ML estimates for known or invented materials (not simulated directly).

BiO3P in #14 by ML-r2SCAN and r2SCAN+rVV10 -> ε(0) 15.7
Be9N2O6 in #194 by ML-DFT (r2SCAN) -> ε(0) 8.0
Zr3Al4Ga5Au3O21 in I4/mmm by ML-DFT (r2SCAN) -> ε(0) 15.3
La2PdSiO6 in P-1 by ML-DFT (r2SCAN) -> ε(0) 14.4
LaGeBO5 in P31 by ML-DFT (r2SCAN) -> ε(0) 11.8
Fe2K3MoO8 in #5 by ML-r2SCAN+U, with HSE06's ε∞ -> ε(0) 13.1
Hf2Mg4Nb2O15Si in #65 by ML-DFT (r2SCAN) -> ε(0) 22.4
BaIrO5Zn in #15 by ML-r2SCAN and HSE06 -> ε(0) 24.3
As5Cd2GaMgSSi2 in #1 by ML-HSEsol -> ε(0) 11.2
F3O7Pr3Si2 in #4 by ML-DFT (r2SCAN) -> ε(0) 12.1
Al2Ca3GaH15 in #57 by ML-DFT (r2SCAN) -> ε(0) 11.8
Ba(OH)2·H2O in #26 by ML-r2SCAN and r2SCAN+rVV10 -> ε(0) 8.4
Ge3N4 in #227 by ML-DFT (r2SCAN) -> ε(0) 14.7
O24PbSi8Zn7 in #15 by ML-hybrid DFT (HSE06) -> ε(0) 8.2
Li8HfO6 in R-3 by ML-DFT (r2SCAN) -> ε(0) 11.9
Ag2O10TeW2 in #156 by ML-DFT (r2SCAN) -> ε(0) 17.7
BaCr2F13MnNb in #14 by ML-r2SCAN+U and HSE06 -> ε(0) 8.2
NaCdTiVO6 in Pc by ML-hybrid DFT (HSE06) -> ε(0) 77
MgO19Ti7Zn4 in #148 by ML-r2SCANh -> ε(0) 29.0
BeIn4P4S in #160 by ML-r2SCAN and r2SCAN+rVV10 -> ε(0) 12.0
ClN10SbTi in #5 by ML-r2SCAN and r2SCAN+rVV10 -> ε(0) 11.7
Y2S3 in Cmc21 by ML-HSEsol -> ε(0) 15.4
BiMo4Se8 in #216 by ML-r2SCAN and HSE06 -> ε(0) 13.9
Cs12InGa3P8 in Pm by ML-hybrid DFT (HSE06) -> ε(0) 12.0